Estimated by a model fitted to DFT

Formula & Method & Remark & Work of separation [J/m²] \\
\hline
P63/mmc Zr(0001) on P-6m2 LiPd(0001) & estimated r2SCAN+rVV10 & - & 4.1 \\
orthorhombic Nb2B3(010)/orthorhombic antiperovskite Sr3SiO(010) interface & estimated r2SCAN+rVV10 & this method failed a lab check: work of separation & 1.3 \\
orthorhombic Hf3AlN(010)/rhombohedral Al4C3(0001) interface & estimated r2SCAN+rVV10 & this method failed a lab check: work of separation & 2.5 \\
Fm-3m Mg2Si(110) on Cc Cu2GeSe3(010) & estimated r2SCAN+rVV10 & - & 1.3 \\